Estimates for ideal, clean interfaces

Calculations on Cmcm SrSn(001) on Cc Ga2Se3(010) with ML-predicted r2SCAN+rVV10 (remark: this method failed a lab check: work of separation) yield an ideal work of separation of 1.11 J m⁻².
Calculations on the Nb₂AlC(0001) [P6₃/mmc]/potassium chloride (100) [Fm3̄m] interface with ML-predicted r2SCAN+rVV10 (remark: this method failed a lab check: work of separation) yield an ideal work of separation of 0.55 J m⁻².
Calculations on the Y₃Ge₅(010) [Fdd2]/AlO₂H(100) [Pnma] interface with ML-predicted r2SCAN+rVV10 (remark: this method failed a lab check: work of separation) yield an ideal work of separation of 0.54 J m⁻².
With ML-predicted r2SCAN+rVV10, we obtain for the ruthenium dioxide (110) [P4₂/mnm]/gold(111) [Fm3̄m] interface an ideal work of separation of 1.18 J m⁻².
With ML-predicted r2SCAN+rVV10, we obtain for the neodymium niobate (221̄) [C2/c]/zirconium molybdate (201̄) [C2/c] interface an ideal work of separation of 1.62 J m⁻².
Calculations on the silicon carbide (110) [F4̄3m]/CuRhO₂(101̄4) [R3̄m] interface with ML-predicted r2SCAN+rVV10 yield an ideal work of separation of 3.8 J m⁻².
With ML-predicted r2SCAN+rVV10, we obtain for the vanadium aluminum carbide (0001) [P6₃/mmc]/platinum tetrafluoride (100) [Fdd2] interface (remark: this method failed a lab check: work of separation) an ideal work of separation of 5.06 J m⁻².
Calculations on Cmcm NbB(001) on I4/mmm VNi3(112) with ML-predicted r2SCAN+rVV10 yield an ideal work of separation of 4.93 J m⁻².
Calculations on the yttrium(0001)/FeB-type titanium monosilicide (001) interface with ML-predicted r2SCAN+rVV10 (remark: this method has passed no lab check, and failed one on pairs that react) yield an ideal work of separation of 2.77 J m⁻².
Calculations on I4/mmm Pt2Si(100) on F-43m AlAs(110) with ML-predicted r2SCAN+rVV10 (remark: this method failed a lab check: work of separation) yield an ideal work of separation of 1.88 J m⁻².
With ML-predicted r2SCAN+rVV10, we obtain for the gold(111)/anti-CdI2-type tantalum hemicarbide (0001) interface (remark: this method has passed no lab check, and failed one on pairs that react) an ideal work of separation of 4.14 J m⁻².
Calculations on the cobalt monosilicide (110) [P2₁3]/dihafnium sulfide (0001) [P6₃/mmc] interface with ML-predicted r2SCAN+rVV10 yield an ideal work of separation of 4.05 J m⁻².
Calculations on the magnesium(0001)/C-terminated ζ-Fe2N-type ditungsten carbide (110) interface with ML-predicted r2SCAN+rVV10 (remark: this method has passed no lab check, and failed one on pairs that react) yield an ideal work of separation of 2.38 J m⁻².
Calculations on the chromium aluminum carbide (0001) [P6₃/mmc]/osmium diphosphide (010) [Pnnm] interface with ML-predicted r2SCAN+rVV10 (remark: this method failed a lab check: work of separation) yield an ideal work of separation of 5.12 J m⁻².
Calculations on the gold(110) [Fm3̄m]/CoPt(001) [P4/mmm] interface with ML-predicted r2SCAN+rVV10 yield an ideal work of separation of 3.24 J m⁻².
With ML-predicted r2SCAN+rVV10, we obtain for P63/mmc Mo2GaC(10-10) on Pm-3m VIr3(110) an ideal work of separation of 3.26 J m⁻².
Calculations on the palladium(111)/orthorhombic perovskite-type lanthanum indate (001) interface with ML-predicted r2SCAN+rVV10 (remark: this method failed a lab check: a work of adhesion's change between two substrates) yield an ideal work of separation of 1.68 J m⁻².
With ML-predicted r2SCAN+rVV10, we obtain for the titanium(0001)/ruthenium diboride-type ruthenium diboride (110) interface (remark: this method has passed no lab check, and failed one on pairs that react) an ideal work of separation of 5.25 J m⁻².
With ML-predicted r2SCAN+rVV10, we obtain for the trinickel silicide (110) [Pm3̄m]/Sc₄C₃(110) [I4̄3d] interface (remark: this method failed a lab check: work of separation) an ideal work of separation of 3.89 J m⁻².
With ML-predicted r2SCAN+rVV10, we obtain for the cobalt(111) [Fm3̄m]/LaRh(010) [Cmcm] interface an ideal work of separation of 2.55 J m⁻².
With ML-predicted r2SCAN+rVV10, we obtain for the Ta₃Al₂C(100) [P4₁32]/ZrRu(100) [Pm3̄m] interface an ideal work of separation of 5.6 J m⁻².
Calculations on the hafnium disilicide (001) [Cmcm]/tantalum nitride (112̄0) [P6̄2m] interface with ML-predicted r2SCAN+rVV10 yield an ideal work of separation of 2.56 J m⁻².
With ML-predicted r2SCAN+rVV10, we obtain for the LaPt₂(110) [Fd3̄m]/aluminum(110) [Fm3̄m] interface an ideal work of separation of 3.55 J m⁻².
Calculations on the LiZn(100) [Fd3̄m]/copper(111) [Fm3̄m] interface with ML-predicted r2SCAN+rVV10 yield an ideal work of separation of 2.36 J m⁻².
Calculations on the cobalt(100) [Fm3̄m]/lutetium niobate (110) [C2/c] interface with ML-predicted r2SCAN+rVV10 (remark: this method failed a lab check: work of separation) yield an ideal work of separation of 1.03 J m⁻².
With ML-predicted r2SCAN+rVV10, we obtain for the rubidium germanium iodide (110) [Pm3̄m]/barium stannate (110) [Pm3̄m] interface an ideal work of separation of 0.7 J m⁻².
With ML-predicted r2SCAN+rVV10, we obtain for the titanium monoselenide (101̄0) [P6₃/mmc]/lithium telluride (110) [Fm3̄m] interface (remark: this method failed a lab check: work of separation) an ideal work of separation of 0.77 J m⁻².
Calculations on Cmc21 Al4CO4(110) on R-3 MgTiO3(0001) with ML-predicted r2SCAN+rVV10 yield an ideal work of separation of 1.75 J m⁻².
With ML-predicted r2SCAN+rVV10, we obtain for the Nb₄O₅(100) [P4₂/nmc]/bismuth ferrite (112̄0) [R3c] interface (remark: this method failed a lab check: work of separation) an ideal work of separation of 2.82 J m⁻².
With ML-predicted r2SCAN+rVV10, we obtain for the iridium oxide (101) [P4₂/mnm]/HfW₂(111) [Fd3̄m] interface an ideal work of separation of 6.15 J m⁻².
With ML-predicted r2SCAN+rVV10, we obtain for the iridium(001)/B-terminated aluminium diboride-type aluminum diboride (0001) interface (remark: this method has passed no lab check, and failed one on pairs that react) an ideal work of separation of 4.55 J m⁻².
Calculations on the tantalum carbide (100) [Fm3̄m]/indium oxide (100) [Ia3̄] interface with ML-predicted r2SCAN+rVV10 (remark: this method failed a lab check: work of separation) yield an ideal work of separation of 1.54 J m⁻².